A fitted model's guesses for possibly hypothetical materials.

## Cs2KInF6 (#225)
ML-DFT-r2SCAN results
Debye temperature of the mean phonon frequency: 351 K

## Ca3La3Fe2Ni (#189)
ML-DFT-r2SCAN results
elastic constant (C12): 25 GPa